Neither calculated nor measured, every value below is a machine-learned model's estimate of what the named method would find. Some random noise has been added.

System: a phosphorus–tellurium defect pair (P$_{Ca}$–Te$_{F}$) in cubic CaF$_{2}$; functional: ML-DFT-HSE06; complex binding energy for neutral defects (energy released on pairing): 6.5 eV.
In ML-DFT-r2SCAN, the segregation energy associated with the Rh (fcc)/Si (111) heterointerface hosting an extra Sc atom between lattice sites (remark: an idealized interface) is about -3.14 eV.
The predicted bulk-to-interface segregation energy for one Cr atom in an interstitial position at the interface that Ge (111) forms with TiAl₃ (D022) (remark: an idealized interface), using ML-DFT-r2SCAN, is -2.92 eV.
For interstitial F next to interstitial Ti in h-BN (P63/mmc), the E_b (neutral defects, positive = bound) expected from ML-DFT-HSE06 is 4.2 eV.
Estimated interface segregation energy for Sb occupying one Si site at the TiSb (relaxed from COD 1531830)/Si (100) interface (remark: an idealized interface) (ML-DFT-r2SCAN): -1.2 eV.
System: the W (110)/rock salt-structured NaF (001) stack with Mn at an areal density of 13.2 nm^-2 between the layers (remark: not checked against measurements); functional: ML-DFT-r2SCAN; relaxed film-substrate work of separation: about 0.53 J m⁻².
For a N$_\text{i}$-S$_\text{O}$ pair in alpha-Al$_{2}$O$_{3}$ (R$\bar{3}$c, #167), ML-DFT-HSE06 gives the E$_{b}$ (neutral defects, positive = bound) as 0.0 eV.
For the Al-on-W substitution as a nearest neighbour of the Ti-on-W substitution in single-layer WSe₂, the binding energy (drop in energy from two distant neutral defects to one neutral pair) at the ML-DFT-HSE06 level of theory is about 1.10 eV.
